formula, space group, system, theory, activation barrier for hopping [eV]
CsBiGeO₄, P2₁/m, "Bi vacancy diffusion, ion charge: 1, path: the easiest", ML-r²SCAN on a learned potential's paths, 1.34